# Neural-network predictions for possibly hypothetical materials

We ran ML-hybrid DFT (HSE06) on interstitial Rh (Rh_{i}) in BeRh2Se4 in Fd-3m, cubic (remark: further charges may be stable) and found that its transition level ε(+/0) measured from the VBM is 0.68 eV.
When Dy replacing Sr (DySr) in SrMgZnF6 in P-31c, trigonal is calculated with ML-r2SCAN with HSE06 band edges (remark: further charges may be stable; 4f levels left out), the transition level ε(+/0) measured from the VBM is 6.56 eV.
We ran ML-DD-RSH-CAM on Cl vacancy in LuCl3 in P63/m (remark: further charges may be stable) and found that its transition level ε(+/0) measured from the VBM is 5.76 eV.
We ran ML-hybrid DFT (HSE06) on Mg replacing Cu (MgCu) in chalcopyrite-type CuPN2 (remark: further charges may be stable) and found that its transition level ε(+/0) measured from the VBM is 3.32 eV.
We ran ML-r2SCAN with HSE06 band edges on N replacing O (NO) in Sr4RhTaO8 in Cmmm, orthorhombic (remark: further charges may be stable) and found that its transition level ε(+/0) measured from the VBM is 0.79 eV.
When As replacing S (AsS) in CuMg2InS4 in I-42m, tetragonal is calculated with ML-hybrid DFT (HSE06) (remark: further charges may be stable), the transition level ε(+/0) measured from the VBM is 0.37 eV.
When Mn replacing Ti (MnTi) in potassium metatitanate in Cmcm, orthorhombic is calculated with ML-hybrid DFT (HSE06) (remark: further charges may be stable), the transition level ε(+/0) measured from the VBM is 1.28 eV.
We ran ML-r2SCAN+rVV10 with HSE06 band edges on a vacant Cl site (VCl) in Sr2BrCl3 in R-3m, rhombohedral (remark: further charges may be stable) and found that its transition level ε(+/0) measured from the VBM is 4.63 eV.
When Cr replacing Ti (CrTi) in lithium metatitanate in Cmcm, orthorhombic is calculated with ML-DD-RSH-CAM (remark: further charges may be stable), the transition level ε(+/0) measured from the VBM is 2.26 eV.
We ran ML-r2SCAN+rVV10 with HSE06 band edges on interstitial Po (Po_{i}) in Ba2In6Ga12PoO28 in P1, triclinic (remark: further charges may be stable) and found that its transition level ε(+/0) measured from the VBM is 1.44 eV.
When Pr replacing Sn (PrSn) in Cs2Ag2SnS2O2 in P-43n, cubic is calculated with ML-r2SCAN with HSE06 band edges (remark: further charges may be stable; 4f levels left out), the transition level ε(+/0) measured from the VBM is 0.47 eV.
When O replacing Se (OSe) in Nb2Se9 in P-1, triclinic is calculated with ML-r2SCAN+rVV10 with HSE06 band edges (remark: further charges may be stable), the transition level ε(+/0) measured from the VBM is 0.28 eV.
We ran ML-hybrid DFT (HSE06) on interstitial Ti (Ti_{i}) in RaTiF6 in Cmme, orthorhombic (remark: further charges may be stable) and found that its transition level ε(+/0) measured from the VBM is 6.17 eV.
We ran ML-DD-RSH-CAM on a vacant Te site (VTe) in BaSrMnTe3 in Cmcm, orthorhombic (remark: further charges may be stable) and found that its transition level ε(+/0) measured from the VBM is 1.67 eV.
We ran ML-r2SCAN with HSE06 band edges on Si replacing vanadium (Si_{V}) in lutetium orthovanadate in I4_1/amd, tetragonal (remark: further charges may be stable) and found that its transition level ε(+/0) measured from the VBM is 0.51 eV.
We ran ML-hybrid DFT (HSE06) on Si replacing B (SiB) in Al2Sn(BO3)2F2 in I4_1/amd, tetragonal (remark: further charges may be stable) and found that its transition level ε(+/0) measured from the VBM is 2.46 eV.
We ran ML-hybrid DFT (HSE06) on interstitial Ca (Ca_{i}) in Ba3Sr2Ca4Te9 in R3m, rhombohedral (remark: further charges may be stable) and found that its transition level ε(+/0) measured from the VBM is 2.14 eV.
We ran ML-DD-RSH-CAM on a vacant O site (VO) in inverse spinel magnesium gallate in P4_122, tetragonal (remark: further charges may be stable) and found that its transition level ε(+/0) measured from the VBM is 4.23 eV.
We ran ML-r2SCAN+rVV10 with HSE06 band edges on Sr replacing Ag (SrAg) in Ag2In2Se3S in C2, monoclinic (remark: further charges may be stable) and found that its transition level ε(+/0) measured from the VBM is 1.12 eV.
We ran ML-r2SCAN with HSE06 band edges on a P substitutional (PC) in diamond (carbon) (remark: further charges may be stable) and found that its transition level ε(+/0) measured from the VBM is 4.35 eV.
When C replacing O (CO) in CuAlSi2O6 in C2/c, monoclinic is calculated with ML-hybrid DFT (HSE06) (remark: further charges may be stable), the transition level ε(+/0) measured from the VBM is 0.59 eV.
We ran ML-DD-RSH-CAM on Mo replacing As (MoAs) in AuAsO4 in C2/c, monoclinic (remark: further charges may be stable) and found that its transition level ε(+/0) measured from the VBM is 3.12 eV.
When a H interstitial defect (H_{i}) in bismuth oxyselenide in C2/c, monoclinic is calculated with ML-r2SCAN+rVV10 with HSE06 band edges (remark: further charges may be stable), the transition level ε(+/0) measured from the VBM is 1.63 eV.
When Te on Sb's site in Cs3Sb in P63/mmc is calculated with ML-r2SCAN+rVV10 with HSE06 band edges (remark: further charges may be stable), the transition level ε(+/0) measured from the VBM is 0.69 eV.